| Formula | Symmetry | Functional | Electrical resistivity at 300 K [μΩ-cm] |
|---|---|---|---|
| Pt-Fe-Cu compound PtFe4Cu | #65 | ML-r²SCAN | 7 |
| Cu6As2Se | P4/nmm | ML-r²SCAN | 29 |
| Y-Cu-Sn compound YCuSn | #186 | ML-GGA-PBEsol | 26 |
| La-Rh-Zn compound La5RhZn9 | #79 | ML-r²SCAN | 132 |
| Ba-Mg-Zn compound Ba4Mg3Zn2 | #25 | ML-r²SCAN | 104 |
| Zr3Ga2Fe18Ag | R-3m | ML-PBEsol with spin–orbit coupling | 58 |
| Ta-W-Re compound Ta2WRe | #129 | ML-r²SCAN | 5 |
| Y6CoSn2 | P-62m | ML-r²SCAN | 106 |
| SrPt3B | P4/nmm | ML-PBEsol with spin–orbit coupling | 22 |
| Ti4NbN4 | I4/m | ML-r²SCAN | 37 |
| ordered Hf0.25Ti0.75Bi | #221 | ML-PBEsol with spin–orbit coupling | 53 |
| Au-Dy-Rh compound AuDy2Rh | #225 | ML-r²SCAN | 15 |
| BaMgSn | P63/mmc | ML-PBEsol with spin–orbit coupling | 78 |
| hafnium chromium tungsten nitride (Hf4Cr4W8N15) | #65 | ML-r²SCAN | 61 |
| titanium telluride (Ti4Te5) | #87 | ML-r²SCAN | 154 |
| Hf-Nb-Fe compound HfNb7Fe4 | #164 | ML-r²SCAN | 65 |
| MoPd2 | P63/mmc | ML-r²SCAN | 24 |
| yttrium niobium carbide (Y6Nb3C8) | #162 | ML-GGA-PBEsol | 88 |
| Ba7Bi2As7Pd15 | #38 | ML-r²SCAN | 86 |
| Sc-Ni-Pt compound Sc4Ni3Pt | #25 | ML-r²SCAN | 23 |
| Mg3O2P | #164 | ML-r²SCAN | 36 |
| Sr-La-Ag-In compound SrLaAgIn | #216 | ML-GGA-PBEsol | 53 |
| Ti5Fe2N3 | R-3m | ML-GGA-PBEsol | 55 |
| Y-Pd-Cu compound Y5PdCu9 | #1 | ML-GGA-PBEsol | 42 |
| Sr-Au-Zn compound Sr2Au6Zn3 | #42 | ML-r²SCAN | 30 |
| zirconium molybdenum nitride (ZrMo3N4) | #221 | ML-r²SCAN | 55 |
| Sc-Ga-Bi compound Sc2GaBi | #63 | ML-r²SCAN | 55 |
| TbPu3Mn6CuBi2 | Cm | ML-r²SCAN | 154 |
| Au4Bi4AgSrBa2 | #121 | ML-PBEsol with spin–orbit coupling | 68 |
| Lu-Cd-In compound Lu4Cd3In | #139 | ML-GGA-PBEsol | 25 |
| zirconium scandium lead oxide (ZrSc4Pb2O2) | #147 | ML-r²SCAN | 69 |
| chromium hafnium nitride (CrHf7N4) | #6 | ML-PBEsol with spin–orbit coupling | 74 |